Compound & Functional & Remark & Hole barrier from the first layer into the second [eV] \\
\hline
InAs/Zn$_{0.1875}$Cd$_{0.25}$Mg$_{0.5625}$S$_{0.4375}$Se$_{0.1875}$Te$_{0.375}$, (001) orientation, at the in-plane lattice constant of InP & ML-HSE06 + spin-orbit coupling & this method failed a lab check & 0.87 \\
Al0.9375Ga0.0625As/In0.3125Al0.0625Ga0.625As on In0.375Ga0.625As(001) & ML-HSE06 + spin-orbit coupling & this method failed a lab check & -0.41 \\
In$_{0.1875}$Ga$_{0.8125}$P$_{0.8125}$Sb$_{0.1875}$/HgMgS (Hg fraction 0.125), (001) orientation, at the in-plane lattice constant of InP & ML-HSE06 + spin-orbit coupling & this method failed a lab check & 1.87 \\
Si$_{0.40625}$Ge$_{0.5}$Sn$_{0.09375}$/AlGaP (Al fraction 0.1875), (110) orientation, at the in-plane lattice constant of Ge & ML-HSE06 + spin-orbit coupling & this method failed a lab check & 0.83 \\
GaAs/In$_{0.125}$Al$_{0.5}$Ga$_{0.375}$As, (001) orientation, at the in-plane lattice constant of InAs & ML-HSE06 + spin-orbit coupling & this method failed a lab check & 0.29 \\
AlGaN (Al fraction 0.5)/InAlN (In fraction 0.125), (0001) orientation, at the in-plane lattice constant of GaN & ML-HSE06 + spin-orbit coupling & this method failed a lab check & 0.11 \\
ZnCdSe (Zn fraction 0.0625)/ZnTe, (001) orientation, at the in-plane lattice constant of In$_{0.49}$Ga$_{0.51}$As & ML-HSE06 + spin-orbit coupling & this method failed a lab check & -0.90 \\
HgMgS (Hg fraction 0.6875)/In$_{0.375}$Al$_{0.1875}$Ga$_{0.4375}$As, (001) orientation, at the in-plane lattice constant of ZnSe & ML-HSE06 + spin-orbit coupling & this method failed a lab check & -0.99 \\
InAlP (In fraction 0.875)/ZnSSe (Se fraction 0.9375), (001) orientation, at the in-plane lattice constant of GaAs & ML-HSE06 + spin-orbit coupling & this method failed a lab check & 0.50 \\
Al0.4375Ga0.5625As0.5625P0.4375/AlAs0.875P0.125 on GaAs(001) & ML-HSE06 + spin-orbit coupling & this method failed a lab check & 0.24 \\
Zn$_{0.4375}$Cd$_{0.5625}$Se$_{0.625}$Te$_{0.375}$/ZnMgTe (Zn fraction 0.75), (001) orientation, at the in-plane lattice constant of GaSb & ML-HSE06 + spin-orbit coupling & this method failed a lab check & -0.21 \\
Si0.0625Ge0.9375/GaAs0.6875Sb0.3125 on Si0.75Ge0.25(001) & ML-HSE06 + spin-orbit coupling & this method failed a lab check & 0.06 \\
Al0.875Ga0.125P/GaAs0.5Sb0.5 on GaAs(110) & ML-HSE06 + spin-orbit coupling & this method failed a lab check & -1.53 \\
Zn$_{0.75}$Cd$_{0.25}$S$_{0.625}$Te$_{0.375}$/CdMgS (Cd fraction 0.5625), (110) orientation, at the in-plane lattice constant of InP & ML-HSE06 + spin-orbit coupling & this method failed a lab check & 1.29 \\
InP/InGaP (In fraction 0.1875), (110) orientation, at the in-plane lattice constant of GaP & ML-HSE06 + spin-orbit coupling & this method failed a lab check & 0.40 \\
Al0.3125Ga0.6875As0.9375Sb0.0625/In0.4375Ga0.5625P on GaAs(001) & ML-HSE06 + spin-orbit coupling & this method failed a lab check & 0.42 \\